Neural-network predictions for possibly hypothetical materials (not simulated directly).

tetragonal SrBa3As2Se [I-42d], N-for-Se substitution (N_Se) by ML-HSE06 (remark: further charges may be stable) → transition level above valence band (0/-1) 0.62 eV
Nb(110) (Im-3m) on a B4C(010) (Cm) substrate by ML-r2SCAN+rVV10 with HSE06 band edges (remark: this method failed a lab check) → electron barrier 2.24 eV